Surrogate-model predictions

[ML-estimated r2SCAN+rVV10] LaZn(110)/HfSiO₄(100) interface (remark: this method failed a lab check: work of separation): work of separation (WoS) = 1.3 J/m²
[ML-estimated r2SCAN+rVV10] A15 W(100)/hexagonal Co(101̄1) interface: work of separation (WoS) = 5.03 J/m²
[ML-estimated r2SCAN+rVV10] AlTi₄N₃(0001)/LiO(0001) interface (remark: this method failed a lab check: work of separation): work of separation (WoS) = 11.07 J/m²
[ML-estimated r2SCAN+rVV10] Fm-3m Ca(100) on R3m MoS2(0001) (remark: this method failed a lab check: work of separation): work of separation (WoS) = 1.36 J/m²
[ML-estimated r2SCAN+rVV10] Pm-3m LaZn(110) on Fd-3m ZrMo2(110): work of separation (WoS) = 3.15 J/m²
[ML-estimated r2SCAN+rVV10] C2/m NbAs2(20-1) on Pnma GeS(100) (remark: this method failed a lab check: work of separation): work of separation (WoS) = 0.6 J/m²
[ML-estimated r2SCAN+rVV10] Ir(111)/Na(110) interface: work of separation (WoS) = 1.88 J/m²
[ML-estimated r2SCAN+rVV10] Ru(0001)/Ge₂Sb₂Te₅(0001) interface (remark: this method failed a lab check: work of separation): work of separation (WoS) = 2.03 J/m²
[ML-estimated r2SCAN+rVV10] TiSi(110)/K₂Se₃(110) interface (remark: this method failed a lab check: work of separation): work of separation (WoS) = 1.48 J/m²
[ML-estimated r2SCAN+rVV10] PtAl(100)/Pd₄Se(100) interface: work of separation (WoS) = 3.33 J/m²
[ML-estimated r2SCAN+rVV10] Pb(111) on MgAl2O4(001) (spinel structure) (remark: this method failed a lab check: a work of adhesion's change between two substrates): interfacial cleavage energy = 0.41 J/m²
[ML-estimated r2SCAN+rVV10] ScSe(100)/Sc₂S₃(001) interface (remark: this method failed a lab check: work of separation): work of separation (WoS) = 0.77 J/m²
[ML-estimated r2SCAN+rVV10] Ti(0001) on SiO₂(101) (α-cristobalite structure) (remark: this method failed a lab check: a work of adhesion's change between two substrates): interfacial cleavage energy = 1.77 J/m²
[ML-estimated r2SCAN+rVV10] Pt(100)/RbN₃(001) interface (remark: this method failed a lab check: work of separation): work of separation (WoS) = 1.12 J/m²
[ML-estimated r2SCAN+rVV10] NiAl(110) on GaN(101̄0) (wurtzite type) (remark: this method failed its lab check): interfacial cleavage energy = 1.88 J/m²
[ML-estimated r2SCAN+rVV10] V₃Sn(110)/Os(0001) interface: work of separation (WoS) = 5.91 J/m²
[ML-estimated r2SCAN+rVV10] Cmcm Zr3AlN(021) on I-42m Cu2CdSiTe4(001) (remark: this method failed a lab check: work of separation): work of separation (WoS) = 1.97 J/m²
[ML-estimated r2SCAN+rVV10] TaSb₂(101̄)/Nb₅Se₄(100) interface: work of separation (WoS) = 0.45 J/m²
[ML-estimated r2SCAN+rVV10] Cmcm VB(010) on Fddd TiGe2(001): work of separation (WoS) = 4.16 J/m²
[ML-estimated r2SCAN+rVV10] SrPd₂(111)/TmIn₃(111) interface: work of separation (WoS) = 1.94 J/m²
[ML-estimated r2SCAN+rVV10] Pm-3m LaMg(100) on F-43m GaSb(100) (remark: this method failed a lab check: work of separation): work of separation (WoS) = 2.51 J/m²
[ML-estimated r2SCAN+rVV10] Im-3m Nb(110) on Fd-3m LuRh2(110): work of separation (WoS) = 4.52 J/m²
[ML-estimated r2SCAN+rVV10] TaB₂(101̄1)/PtCoO₂(112̄0) interface: work of separation (WoS) = 2.41 J/m²
[ML-estimated r2SCAN+rVV10] R-3m NaHF2(11-20) on I-42d CuGaSe2(110): work of separation (WoS) = 0.59 J/m²